Machine-learning estimates, not calculations

Task: estimate the ML-predicted r2SCAN result for Ni migration by the interstitial mechanism in HfSiO4 (I41/amd) (zircon-type, charge +1).
Answer: migration barrier 0.42 eV

Q: What does ML-HSE06 give for Sn on B's site next to Ti on B's site in BN (F-43m) (remark: shallow levels aren't counted)?
A: The transition level above valence band (-1/-2) is 5.67 eV.

Task: estimate the ML-HSE06 result for a pair made of Cd substituting for Hf and Ta substituting for Hf in monoclinic HfZrO$_{4}$ (hafnium zirconate) (Pc, no. 7) (alloy in an ordered configuration) (remark: shallow levels aren't counted).
Answer: transition level below conduction band (-1/-2) 0.58 eV

Q: What does surrogate r2SCAN give for the Cl–vacancy pair moving on the O sublattice in bixbyite scandium sesquioxide (singly positive)?
A: The migration barrier is 2.92 eV.

Task: estimate the surrogate HSE06 result for a pair made of an interstitial Be atom and an interstitial C atom in c-elemental silicon.
Answer: binding energy (positive if they attract) (Be_i(0) + C_i(0) → Be_i–C_i(0)) 2.11 eV

Task: estimate the surrogate r2SCAN result for the Mn–vacancy pair moving on the Y sublattice in rhombohedral yttrium oxide fluoride (net charge -4).
Answer: migration barrier 2.85 eV

Q: What does ML-HSE06 give for P on N's site next to Y on Ga's site in wurtzite GaN (P63mc) (remark: shallow levels aren't counted)?
A: The transition level above valence band (+5/+4) is 0.04 eV.

Q: What does surrogate HSE06 give for a pair made of K substituting for Ga and an In interstitial in monoclinic InGaZnO$_{4}$ (indium gallium zinc oxide) (P2/m, no. 10) (alloy in an ordered configuration) (remark: shallow levels aren't counted)?
A: The transition level above valence band (+2/+1) is 0.3 eV.

Task: estimate the surrogate HSE06 result for a pair made of an interstitial C atom and an interstitial Cr atom in hexagonal lanthanum sesquioxide (P-3m1, no. 164).
Answer: binding energy (positive if they attract) (C_i(+4) + Cr_i(+4) → C_i–Cr_i(+8)) -1.9 eV

Q: What does surrogate HSE06 give for S on O's site next to Zn on O's site in wurtzite ZnO (P63mc)?
A: The binding energy (positive if they attract) (between neutral defects) is 0.47 eV.

Q: What does ML-HSE06 give for a pair made of a Hf vacancy and an interstitial N atom in baddeleyite-type hafnium(IV) oxide?
A: The binding energy (positive if they attract) (v_Hf(-4) + N_i(-1) → v_Hf–N_i(-5)) is -0.01 eV.

Q: What does surrogate HSE06 give for a pair made of an interstitial C atom and an interstitial Cu atom in alpha-quartz silicon(IV) oxide (P3$_{2}$21, no. 154)?
A: The binding energy (positive if they attract) (C_i(-1) + Cu_i(+1) → C_i–Cu_i(0)) is 3.03 eV.

Task: estimate the surrogate HSE06 result for a pair made of Cu substituting for Si and Hf substituting for Si in sinoite (disilicon dinitride oxide) (remark: shallow levels aren't counted).
Answer: transition level above valence band (-2/-3) 3.84 eV

Task: estimate the ML-estimated HSE06 result for Mg on Y's site next to interstitial H in cubic Y2O3 (Ia-3) (remark: shallow levels aren't counted).
Answer: transition level above valence band (0/-2) 3.96 eV

Task: estimate the surrogate HSE06 result for a pair made of S substituting for C and Te substituting for Si in zinc-blende carborundum (remark: shallow levels aren't counted).
Answer: transition level above valence band (+3/+2) 1.42 eV

Task: estimate the estimated HSE06 result for a pair made of an interstitial Be atom and an interstitial O atom in diamond (carbon).
Answer: binding energy (positive if they attract) (Be_i(+1) + O_i(0) → Be_i–O_i(+1)) 1.48 eV